Estimates, from a fitted model

Columns: ML-estimated longitudinal sound velocity [km/s]; ML-estimated bulk modulus K [GPa]; ML-estimated atomic volume Ω [Å³/atom]; ML-estimated formation enthalpy per atom [eV/atom]
Mg1.8Mn0.2Si0.44Ge0.55Bi0.01 6.2 62 19.62 -0.29
Cu$_{0.93}$Ag$_{0.07}$GaTe$_2$ 3.81 49.2 27.1 -0.35
Ni4Sb7.3Sn4.7 4.23 81 22.9 -0.22
Nb2Ti 4.92 145 17.87 -0.03
CoPOs 5.7 253 11.97 -0.38
Ta$_3$Si 4.91 210 16.65 -0.35
ZrFeAs 5.7 149 15.46 -0.85
Y4BiSe2 4.21 69 26.1 -1.47
MgNi$_2$Bi$_2$Te 3.39 61 21.6 -0.28
Ba0.42Ni4Sb10.9Sn1.1 4.22 82 23.0 -0.23
Cu$_{2.98}$Ag$_{0.02}$SbSe$_4$ 3.96 62 22.6 -0.22
Zr3AlCN 7.3 168 15.16 -1.19
Sc$_3$Si$_2$ 7.6 94 19.33 -0.92
Cr$_2$InPd 4.50 116 15.73 -0.17
Si$_{0.9}$Sn$_{0.1}$S$_2$ 3.95 19.6 24.4 -0.79
CaBe$_2$Sb$_2$ 4.75 57 21.7 -0.43
B$_{10}$Si$_3$ 11.8 156 10.05 -0.07
Cd$_3$As$_{1.58}$P$_{0.42}$ 3.65 58 24.7 -0.15
Cu$_{0.23}$Ag$_{0.77}$InTe$_2$ 3.25 36.8 32.0 -0.30
LiGa0.8Zr0.2 4.86 53 15.80 -0.40
ZrCuAl 5.9 119 16.65 -0.48
SrYBrO$_2$ 4.91 70 19.55 -3.34